Zn₃CoSe₄ (P4̄m2, No. 115); ML-r2SCAN meta-GGA; average electron effective mass: 4 m_e
CaY₂Po₄ (P2/m, No. 10); ML-r2SCAN+rVV10; average electron effective mass: 0.4 m_e
CdInO(OH)2F (Cm); ML-r2SCAN+rVV10; average electron effective mass: 0.3 m_e
RbAcPdO3 (C2/m); ML-r2SCAN meta-GGA; average electron effective mass: 0.5 m_e
C7H7BS2O (P21/c); ML-r2SCAN+rVV10; average electron effective mass: 4 m_e
Tl₃Sc₂PS₆ (P1, No. 1); ML-r2SCAN meta-GGA; average electron effective mass: 0.8 m_e
SnBiSb5Se11 (P21); ML-r2SCAN+rVV10; average electron effective mass: 0.4 m_e
Ba₂Na₄GeIrO₈ (C2/c, No. 15); ML-r2SCAN meta-GGA; average electron effective mass: 17 m_e